Estimates, from a fitted model

Columns: ML-estimated Debye temperature [K]; ML-estimated thermal conductivity λ [W/(cm K)]; ML-estimated bulk modulus B [GPa]; ML-estimated elastic modulus [GPa]
Ti0.9Pd0.1Fe0.665Co0.5Sb is 360 0.055 133 170
ZnNbNi2Sb0.8Sn1.2 is 310 0.052 121 150
K6Hf2Be3B6S19 is 260 0.0128 24.9 39
CuIr2Te3.73S0.27 is 160 0.0290 82 66
NbFeZrHfCr is 300 0.086 149 140
NaCu3Re4O12 is 450 0.0397 215 220
V24Pd76 is 330 0.319 182 210
RhMo is 450 0.70 268 360